crystal  theory  interfacial energy [J/m2]
NbAl₃/c-BN(110) stack  ML-r²SCAN  3.58
TiCu on CdTe(001)  ML-r²SCAN  0.20
Rh2Si on β-Ga2O3(-201)  ML-r²SCAN  1.30
OsB₂/InGaP₂(001) stack  ML-r²SCAN  1.50
TiAl₃/Ge(001) stack  ML-r²SCAN  1.02
Pd2Ge on GaN(0001)  ML-r²SCAN  1.76
TiCr₂/α-Ga₂O₃(0001) stack  ML-r²SCAN  -3.27
V/4H-SiC(0001̄) stack  ML-r²SCAN  0.77